Properties predicted by machine learning for known or invented materials

Calculations on FeScSe3 in C2/m, monoclinic with ML-r2SCAN and r2SCAN+rVV10 yield an εs of 19.
With ML-r2SCANh, we obtain for AlLiTe2 in P43212 an εs of 8.
With ML-r2SCANh, we obtain for Ba6ScAl(BO3)6 in R-3 an εs of 11.
With ML-r2SCAN, we obtain for BaSrV4N8 in P-31m an εs of 18.
With ML-r2SCAN, we obtain for Ba5Y3O12Cl in R3m, rhombohedral an εs of 20.
Calculations on Ag2Ca2TeO6 in C2/m, monoclinic with ML-r2SCAN yield an εs of 8.
With ML-r2SCAN, we obtain for ordered Na0.125Li1.875O in R3m, rhombohedral an εs of 9.
With ML-r2SCAN, we obtain for Ca2SiS4 (calcium thiosilicate) in P21/m, monoclinic an εs of 14.
With ML-r2SCAN, we obtain for Bi25BO40 in P23, cubic an εs of 48.
Calculations on InBSe5 in Fddd, orthorhombic with ML-r2SCAN and r2SCAN+rVV10 yield an εs of 11.
With ML-r2SCAN and r2SCAN+rVV10, we obtain for La3CuGeSe7 in P63, hexagonal an εs of 16.
Calculations on BaCd2S3 in Immm with ML-r2SCAN yield an εs of 24.
Calculations on La2AgSbWO9 in P21/c with ML-r2SCAN yield an εs of 22.
Calculations on Ti4In7GaS20 in I-4m2, tetragonal with ML-r2SCAN and r2SCAN+rVV10 yield an εs of 24.
With ML-r2SCAN+U and HSE06, we obtain for SrNi2(NO4)2 in P-1 an εs of 7.
Calculations on Sr3OS2 in P-3m1, trigonal with ML-r2SCANh yield an εs of 12.